Estimates from a network trained on simulations.

orthorhombic BeCdTe2 (space group Pna21, no. 33), Sb_Te defect; an ML model of the study of a defect (r2SCAN+rVV10, against HSE06's band edges, with one trapped carrier's self-interaction removed) (remark: further charges may be stable); defect formation energy E_f (EF at midgap, most favorable chemical potentials) 0.3 eV